Surrogate-model predictions

According to surrogate HSE06, the complex formed by an O-for-As substitution and an As antisite on the B site (O_As–As_B) in cubic BAs in F-43m has a binding energy (positive if they attract) (Fermi level at the conduction band's bottom) of 2.27 eV. According to ML-predicted HSE06, the complex formed by a vacant Hf site and a P-for-Hf substitution (Va_Hf–P_Hf) in ordered Hf0.5Zr0.5O2 in Pc (ordered mixed crystal) has a binding energy (positive if they attract) (P_Hf(+1) + v_Hf(0) → P_Hf–v_Hf(+1)) of 0.89 eV. At the ML-HSE06 level, the complex formed by Li in an interstitial position and Co in an interstitial position (Li_i–Co_i) in baddeleyite-type HfO2 shows a binding energy (positive if they attract) (Co_i(-1) + Li_i(-1) → Co_i–Li_i(-2)) of 0.25 eV. At the ML-predicted HSE06 level, Ag on C's site next to As on C's site in C in Fd-3m shows a binding energy (positive if they attract) (Fermi level at mid-gap) of 2.93 eV. At the ML-HSE06 level, the complex formed by K in an interstitial position and a Sb-for-Al substitution (K_i–Sb_Al) in wurtzite AlN in P63mc shows a binding energy (positive if they attract) (Fermi level at the valence band's top) of -1.04 eV. According to ML-HSE06, the complex formed by a S-for-As substitution and a Na-for-Ga substitution (S_As–Na_Ga) in ZB GaAs has a binding energy (positive if they attract) (Na_Ga(-2) + S_As(+1) → Na_Ga–S_As(-1)) of 1.25 eV. According to estimated HSE06, Cu on La's site next to interstitial Co in hexagonal La2O3 in P-3m1 has a binding energy (positive if they attract) (Cu_La(-2) + Co_i(+1) → Cu_La–Co_i(-1)) of 1.25 eV. According to ML-estimated HSE06, the complex formed by a Sr-for-In substitution and an As-for-In substitution (Sr_In–As_In) in InGaZnO4 in P2/m (ordered mixed crystal) has a binding energy (positive if they attract) (As_In(+2) + Sr_In(0) → As_In–Sr_In(+2)) of 0.55 eV. According to estimated HSE06, the complex formed by a Na-for-Zn substitution and a Ca-for-Zn substitution (Na_Zn–Ca_Zn) in B4 ZnO has a binding energy (positive if they attract) (Ca_Zn(0) + Na_Zn(-1) → Ca_Zn–Na_Zn(-1)) of -0.07 eV. According to estimated HSE06, the complex formed by a Mg-for-Al substitution and a Mg-for-Al substitution (Mg_Al–Mg_Al) in alpha-Al2O3 in R-3c has a binding energy (positive if they attract) (between neutral defects) of 0.46 eV. According to estimated HSE06, the complex formed by a W-for-Zr substitution and an In-for-Zr substitution (W_Zr–In_Zr) in monoclinic ZrO2 has a binding energy (positive if they attract) (Fermi level at the conduction band's bottom) of -0.11 eV. At the surrogate HSE06 level, the complex formed by a Ga self-interstitial and a W-for-Ga substitution (Ga_i–W_Ga) in monoclinic Ga2O3 shows a binding energy (positive if they attract) (W_Ga(0) + Ga_i(+1) + 2 e⁻ → W_Ga–Ga_i(-1)) of 1.12 eV.